Machine-learning estimates, not calculations

crystal	space group	case	functional	remark	result
α-quartz SiO2	P3221	extra, interstitial chromium atom beside germanium in place of one silicon atom	ML-estimated HSE06	shallow levels aren't counted	+2/+1 level relative to the VBM 2.21 eV
wurtzite AlN	P63mc	Fe on Al's site next to P on N's site	surrogate HSE06	-	association energy for Fe_Al(0) + P_N(+2) → Fe_Al–P_N(+2) 1.12 eV
Ga2O3	C2/m	-3 state of diffusing N interstitials, β-phase	ML-estimated r2SCAN	-	migration barrier 1.5 eV
diamond (C)	-	Ag in place of one C atom paired with Ge on the C site	surrogate HSE06	-	E_B (neutral) 1.26 eV
zinc-blende GaAs	F-43m	nearest-neighbor pair of an O_i interstitial and Na replacing a Ga atom	ML-HSE06	shallow levels aren't counted	transition level above valence band (-1/-2) 0.45 eV
monoclinic HfO2	-	W_Hf substitutional defect paired with an interstitial Fe atom at nearest-neighbour distance	ML-estimated HSE06	shallow levels aren't counted	transition level above valence band (-1/-2) 5.19 eV
monoclinic ZrO2	-	C on the O sublattice in the first coordination shell of substitutional Sb on the Zr site	ML-HSE06	shallow levels aren't counted	depth of the +7/+5 level below the CBM 3.5 eV
InP	F-43m	interstitial Ru atom in the 0 charge state, zinc-blende	surrogate HSE06	-	migration barrier 1.01 eV
bixbyite In2O3	Ia-3	first-neighbour pair formed by the Re_In substitutional defect and one Hf atom in place of a host In atom	ML-HSE06	-	equilibrium binding energy at the host's own trapped hole's level -1.31 eV
zinc-blende ZnS	-	complex of the Ni_i defect and Cl substituting for S at nearest-neighbour separation	ML-predicted HSE06	-	association energy for Cl_S(+1) + Ni_i(+2) → Cl_S–Ni_i(+3) -1.02 eV
4H-SiC	P63mc	C interstitial directly beside substitutional Te on the C site	ML-estimated HSE06	-	energy lowering upon pairing, Te_C(0) + C_i(-1) → Te_C–C_i(-1) 1.78 eV
GaSb	F-43m	Si on interstitial sites in charge state 0, zinc-blende	estimated HSE06	-	migration energy 0.61 eV
sphalerite ZnSe	-	N substituting for Se as a nearest neighbour of P substituting for Zn	estimated HSE06	-	binding energy of the neutral pair 2.82 eV
GaP	-	Nb-on-Ga substitution complexed with a vanadium interstitial	ML-estimated HSE06	-	complex binding energy for (Nb_Ga–vanadiumᵢ)[0] formed from Nb_Ga[0] + vanadiumᵢ[0] (positive = bound) 0.88 eV
SiGe, ordered as zinc blende (the real alloy is random)	-	Na_i interstitial beside I in place of one Ge atom	ML-predicted HSE06	-	pair binding energy at total charge 0 0.82 eV
alpha-Al2O3	-	one Zn atom in place of a host Al atom directly beside an interstitial Cr atom	ML-HSE06	-	binding energy (positive if they attract) (Fermi level at the valence band's top) 0.36 eV
CaF2	-	Pt in interstitial configuration with charge 0, fluorite-type	estimated HSE06	-	kinetic barrier to long-range diffusion 1.01 eV
α-quartz GeO2	-	substitutional B on the Ge site and Hf occupying one Ge site on neighbouring sites	ML-HSE06	-	reaction energy gain for B_Ge(+1) + Hf_Ge(0) → B_Ge–Hf_Ge(+1) 0.76 eV
tetragonal SrTiO3	-	single Te atom replacing O as a nearest neighbour of Sc at a site normally held by Sr	ML-predicted HSE06	shallow levels aren't counted	transition level above valence band (+3/+1) 1.5 eV
germanium	-	Ga_Ge–V_Ge complex in charge state -1	ML-predicted r2SCAN	-	migration barrier 0.86 eV
wurtzite ZnO	P63mc	Cu on Zn's site next to Y on Zn's site	ML-predicted HSE06	-	binding energy, neutral complex from neutral partners 0.41 eV
NiSi2	Fm-3m	Ti on the Si site paired with a Si vacancy, fluorite-type	ML-r2SCAN	-	migration barrier 1.84 eV
wurtzite GaN	-	single C interstitial with the Ga_N substitutional defect as its nearest neighbour	ML-HSE06	shallow levels aren't counted	ε(+1/0) referenced to the valence band edge 1.71 eV
hexagonal BN	-	missing N atom beside substitutional Nb on the B sublattice	ML-HSE06	shallow levels aren't counted	ε(+2/+1) measured down from the conduction band edge 4.53 eV
c-Si	-	pair made of a Pt substitutional and interstitial vanadium	estimated DFT-HSE06	shallow levels aren't counted	(2+/1+) charge transition level above the VBM 0.04 eV
molybdenite (MoS2)	P63/mmc	missing molybdenum atom beside molybdenum in place of one sulfur atom	ML-predicted HSE06	-	reaction energy gain for Mo_S(+1) + v_Mo(0) → Mo_S–v_Mo(+1) 2.54 eV
crystalline InGaZnO4, with Ga and Zn ordered in rows	-	Be_Ga-O_i complex	estimated HSE06	-	association energy for Be_Ga(0) + O_i(0) → Be_Ga–O_i(0) 1.19 eV
hexagonal La2O3	-	complex of substitutional hafnium on the lanthanum sublattice and a magnesium atom occupying a lanthanum site	ML-estimated HSE06	-	pair binding energy at total charge -2 0.24 eV
β-Si3N4	P63/m	single Cd atom replacing Si and P on the Si sublattice on neighbouring sites	estimated HSE06	shallow levels aren't counted	energy of the 0/-1 transition below the conduction band bottom 4.65 eV
zinc-blende ZnTe	-	Na_Zn substitution paired with Ta at a Zn site	ML-predicted HSE06	shallow levels aren't counted	transition level above valence band (-1/-2) 2.23 eV
Hf0.5Zr0.5O2 in hafnia's polar orthorhombic form, with Hf and Zr in alternate (001) planes	-	B on Hf's site next to Si on Hf's site	ML-HSE06	-	binding energy for all-neutral constituents 0.94 eV
W	-	Ge_W–V_W complex, bcc	ML-r2SCAN	-	hopping barrier for long-range diffusion 2.19 eV